Estimates from a network trained on simulations for known or invented materials (not first-principles results)

ML-r2SCAN shifted to the HSE06 gap + spin-orbit coupling gives Ca3Bi2O6 (I4/mmm) an estimated E_onset − E_g of 0.248 eV.
ML-r2SCAN+U shifted to the HSE06 gap predicts that Rb2AgNiO4 (Amm2) has an estimated E_onset − E_g of 0.144 eV.
ML-r2SCAN+U+rVV10 shifted to the HSE06 gap gives SnMn2Cl6 (P-31m) an estimated E_onset − E_g of 0.153 eV.
ML-r2SCAN+rVV10 shifted to the HSE06 gap gives C14H6TlClN2O4 (P-1) an estimated E_onset − E_g of 0.070 eV.
ML-r2SCAN+rVV10 shifted to the HSE06 gap gives In2PbSe3 (P-1) an estimated E_onset − E_g of 0.287 eV.
ML-r2SCAN shifted to the HSE06 gap gives Sr2NbN3 (Cmcm) an estimated E_onset − E_g of 0.136 eV.
ML-r2SCAN+rVV10 shifted to the HSE06 gap gives K2Li2ZrS4 (C222) an estimated E_onset − E_g of 0.303 eV.
ML-r2SCAN+U shifted to the HSE06 gap gives SrLa2CoO6 (P21/c) an estimated E_onset − E_g of 0.123 eV.
ML-r2SCAN shifted to the HSE06 gap gives Ba3In2UN6 (C2/m) an estimated E_onset − E_g of 0.322 eV.
ML-r2SCAN+rVV10 shifted to the HSE06 gap gives K2AgGdBr6 (Fm-3m) an estimated E_onset − E_g of 0.215 eV.
ML-r2SCAN+rVV10 shifted to the HSE06 gap predicts that In2SeF2 (C2/m) has an estimated E_onset − E_g of 0.327 eV.
ML-r2SCAN+U shifted to the HSE06 gap gives AcSc4Cr4Ru2O19 (Pbam) an estimated E_onset − E_g of 0.087 eV.
ML-r2SCAN shifted to the HSE06 gap predicts that K2RbNp3Sc2In4O18 (C2/m) has an estimated E_onset − E_g of 0.212 eV.
ML-r2SCAN+rVV10 shifted to the HSE06 gap gives SrCa8As6 (R-3) an estimated E_onset − E_g of 0.488 eV.
ML-r2SCAN+U shifted to the HSE06 gap gives ZnZr2NiS6 (P1) an estimated E_onset − E_g of 0.171 eV.
ML-r2SCAN+U shifted to the HSE06 gap predicts that KZn(HCO2)3 (I-4) has an estimated E_onset − E_g of 0.129 eV.
ML-r2SCAN+rVV10 shifted to the HSE06 gap gives Tl2SnGeBr6 (Cm) an estimated E_onset − E_g of 0.146 eV.
ML-r2SCAN+U shifted to the HSE06 gap predicts that Nd2Dy3Y5O15 (Pnma) (remark: 4f levels left out) has an estimated E_onset − E_g of 0.450 eV.
ML-r2SCAN+U shifted to the HSE06 gap gives Sr3Y2LaCu3FeO12 (Amm2) an estimated E_onset − E_g of 0.479 eV.
ML-r2SCAN+rVV10 shifted to the HSE06 gap predicts that C12H10NiI2O6 (P-42m) has an estimated E_onset − E_g of 0.158 eV.
ML-r2SCAN+rVV10 shifted to the HSE06 gap gives Rb3I2Cl (P-3m1) an estimated E_onset − E_g of 0.058 eV.
ML-r2SCAN shifted to the HSE06 gap gives K6Na4Al5F25 (P4/mmm) an estimated E_onset − E_g of 0.453 eV.
ML-r2SCAN shifted to the HSE06 gap predicts that Sc3Bi13W2O30 (R-3) has an estimated E_onset − E_g of 0.242 eV.
ML-r2SCAN shifted to the HSE06 gap predicts that SrCd2O3 (Immm) has an estimated E_onset − E_g of 1.167 eV.